- bilayer of GeOBr: ML-r2SCAN+rVV10 (remark: this method failed a lab check) work of separation W_sep 0.21 J m-2
- bilayer GdOBr: ML-r2SCAN+rVV10 (remark: this method failed a lab check) work of separation W_sep 0.28 J m-2